Surrogate-model predictions for materials that may not exist (not calculations).

ML-r2SCAN run on Ag8In2Ca10Ge3 [No. 119] finished: intrinsic resistivity at 300 K = 66 μΩ cm
ML-PBEsol run on Zr2Cu2GeSiAs2 [P-4m2] finished: intrinsic resistivity at 300 K = 15.6 μΩ cm
ML-r2SCAN run on Hf9Mn4Fe2Si12 [P422] finished: intrinsic resistivity at 300 K = 127 μΩ cm
ML-PBEsol run on Ru3Y3BP2 [No. 189] finished: intrinsic resistivity at 300 K = 40.8 μΩ cm
ML-r2SCAN run on Pd12Au3In [I-42d] finished: intrinsic resistivity at 300 K = 13.4 μΩ cm
ML-r2SCAN run on ZnNdSi3 [No. 107] finished: intrinsic resistivity at 300 K = 18.9 μΩ cm
ML-r2SCAN run on AlY5Te4 [No. 143] finished: intrinsic resistivity at 300 K = 51 μΩ cm
ML-PBEsol + SOC run on Zn3Al [No. 221] finished: intrinsic resistivity at 300 K = 5.0 μΩ cm
ML-r2SCAN run on Ca5Zn5AsPd6Au2 [No. 74] finished: intrinsic resistivity at 300 K = 29.5 μΩ cm
ML-r2SCAN run on GaHf3P [No. 63] finished: intrinsic resistivity at 300 K = 35.5 μΩ cm
ML-PBEsol + SOC run on GaPt4La [No. 65] finished: intrinsic resistivity at 300 K = 24.5 μΩ cm
ML-r2SCAN run on Zn2AuRh [No. 123] finished: intrinsic resistivity at 300 K = 6.4 μΩ cm
ML-r2SCAN run on Hf3Te2 [I4/mmm] finished: intrinsic resistivity at 300 K = 52 μΩ cm
ML-r2SCAN run on Pd3Co [No. 65] finished: intrinsic resistivity at 300 K = 4.37 μΩ cm
ML-r2SCAN run on Ru5ZrSc4 [No. 38] finished: intrinsic resistivity at 300 K = 7.9 μΩ cm
ML-PBEsol run on HgPdGd [No. 189] finished: intrinsic resistivity at 300 K = 51 μΩ cm